Machine-learning estimates, not calculations

crystal & functional & remark & work of separation [J/m²] \\
\hline
Bi$_{2}$Te$_{2}$S(0001) on top of RbAgO(110) & ML-r2SCAN+rVV10 & - & 0.35 \\
Na(110)/GaN(11$\bar{2}$0) interface & ML-r2SCAN+rVV10 & this method failed its lab check & 0.96 \\
Ru(10$\bar{1}$1) on top of AlN(10$\bar{1}$0) & ML-r2SCAN+rVV10 & this method failed a lab check: work of separation & 2.83 \\
TaSi$_{2}$(0001) on top of TbAs(100) & ML-r2SCAN+rVV10 & - & 1.91 \\
Y$_{2}$C(0001) on top of NiS(11$\bar{2}$0) & ML-r2SCAN+rVV10 & - & 3.62 \\
Rh(001)/BiOCl(001) interface & ML-r2SCAN+rVV10 & this method failed a lab check: a work of adhesion's change between two substrates & 0.78 \\
Pnma GeSe(100) on Fm-3m PbSe(111) & ML-r2SCAN+rVV10 & - & 0.37 \\
TiB(210) on top of TbZn(100) & ML-r2SCAN+rVV10 & - & 3.06 \\
CrN(100) on top of cubic GeTe(100) & ML-r2SCAN+rVV10 & - & 0.82 \\
Ce(111)/VC(001) interface & ML-r2SCAN+rVV10 & this method has passed no lab check, and failed one on pairs that react & 2.94 \\
Mg(10$\bar{1}$1) on top of Cr$_{3}$C$_{2}$(001) & ML-r2SCAN+rVV10 & - & 2.6 \\
W(110)/Ta$_{2}$C(01$\bar{1}$2) interface & ML-r2SCAN+rVV10 & this method has passed no lab check, and failed one on pairs that react & 4.33 \\
MoSi$_{2}$(101) on top of Na(100) & ML-r2SCAN+rVV10 & - & 1.52 \\
Pnma ZrGe(110) on Fm-3m YSe(100) & ML-r2SCAN+rVV10 & - & 1.33 \\
CrSi$_{2}$(10$\bar{1}$0) on top of ScPdSb(100) & ML-r2SCAN+rVV10 & - & 2.74 \\
Fe$_{3}$Al$_{2}$Si$_{4}$(010) on top of Li(110) & ML-r2SCAN+rVV10 & - & 2.08 \\
Co$_{2}$FeAl(110) on top of ScNi$_{2}$(110) & ML-r2SCAN+rVV10 & - & 3.93 \\
FeNi(101) on top of Fe(110) & ML-r2SCAN+rVV10 & - & 4.94 \\
TaSb$_{2}$(10$\bar{1}$) on top of TiAl$_{3}$(001) & ML-r2SCAN+rVV10 & - & 2.05 \\
Cmce CoGe2(201) on P63mc MoN(10-11) & ML-r2SCAN+rVV10 & - & 2.94 \\
Ni$_{3}$B(001) on top of YNi$_{2}$(100) & ML-r2SCAN+rVV10 & - & 4.34 \\
F-43m AlP(100) on R-3m Ba2NF(10-14) & ML-r2SCAN+rVV10 & - & 1.79 \\
TaB(001) on top of Ti$_{2}$GaC(10$\bar{1}$0) & ML-r2SCAN+rVV10 & - & 3.08 \\
BaNb$_{4}$O$_{6}$(001) on top of FeAl$_{3}$Si$_{2}$(001) & ML-r2SCAN+rVV10 & - & 2.27 \\